1. GdAgSe2 (0001) surface in R-3m: ML-DFT-r2SCAN surface energy per unit area 0.35 J/m²
2. titanium in P6_3/mmc, single antimony impurity atom: ML-DFT-r2SCAN dissolution energy from the elemental solute -1.33 eV
3. amorphous Si55Al27Y14Ti4 oxynitride with 28% N: an ML model of a learned potential mass density (ρ) 3.13 g/cm³
4. V5AuTe8 in F-43m: ML-DFT-r2SCAN shear elastic modulus 21.0 GPa
5. In0.9375Al0.0625As0.875Sb0.125/AlSb heterojunction, coherently strained to (001)-oriented GaSb: ML-HSE06 + spin-orbit coupling (remark: this method failed a lab check) valence band offset of In0.9375Al0.0625As0.875Sb0.125 with respect to AlSb -0.10 eV
6. Bi$_{2}$O$_{3}$-SrO glass (molar ratio 44.9:55.1): ML-r2SCAN+rVV10 (remark: a learned potential made the glass) mass density (ρ) 6.81 g/cm³
7. ErSi/Ga2AsSb (001) stack: ML-r2SCAN with HSE06 band edges (remark: this method failed a lab check; 4f levels left out) Schottky barrier to the conduction band -0.07 eV
8. Cd(0001) on Mo2N(100) (anti-anatase structure): ML-r2SCAN+rVV10 (remark: this method failed a lab check) reversible work per unit area to separate the interface into two free surfaces 1.88 J/m²
9. stack of two Li2Pt(OH)6 monolayers: ML-r2SCAN+rVV10 (remark: this method failed a lab check) energy per unit area required to separate the layers 0.720 J/m²
10. amorphous ZrO2 with a Ba3Ca metal gate, interfacial oxygen 2 nm⁻²: ML-DFT-r2SCAN (remark: a learned potential made the glass) unrelaxed W_sep 3.28 J/m²
11. ordered K0.5Na0.5TaO3 in P4/mmm, neutral V(Na), under sodium-rich conditions: ML-DFT-r2SCAN ΔEf 4.79 eV
12. Cu4GeO6 in C222, at 300 K: ML-r2SCAN+U lattice thermal conductivity without isotope scattering 8.0 W m-1 K-1